ML-r2SCAN shifted to the HSE06 gap gives Pu<sub>2</sub>PaWO<sub>10</sub> (space group C2/c, no. 15) a lowest photon energy with direct absorption coefficient α<sub>dir</sub> ≥ 10 μm⁻¹ of 2.72 eV.

ML-r2SCAN predicts that IrPd<sub>2</sub>Zn (space group P4/mmm, no. 123) has a mass per unit volume of 13.8 g/cm^3.

ML-r2SCAN+U shifted to the HSE06 gap predicts that Cs2CoNaCl6 (space group P-1) has a lowest photon energy with direct absorption coefficient α<sub>dir</sub> ≥ 1 μm⁻¹ of 2.32 eV.

ML-r2SCAN predicts that HfRh<sub>6</sub>Si<sub>3</sub>Sb (space group Ibam, no. 72) has a smallest principal Drude plasma energy ħω_p of 2.32 eV.

ML-r2SCAN predicts that BaGaIrO6 (space group P312) has a vibrational Helmholtz energy A<sub>vib</sub> at 600 K of -68 meV per atom.

ML-r2SCAN+U shifted to the HSE06 gap predicts that Cs<sub>2</sub>SnW<sub>3</sub>O<sub>12</sub> (space group R-3m, no. 166) has an optical absorption coefficient for vertical transitions at a wavelength of 589 nm of 0.0 per μm.

ML-r2SCAN predicts that Li<sub>2</sub>MgBr<sub>4</sub> (space group Pbam, no. 55) has an electron polaron mass of 0.61 m0.

ML-r2SCAN+rVV10 gives V<sub>2</sub>GaTe<sub>2</sub>Se<sub>4</sub> (space group P3m1, no. 156) a cohesive energy including spin-orbit coupling of 3.70 eV atom⁻¹.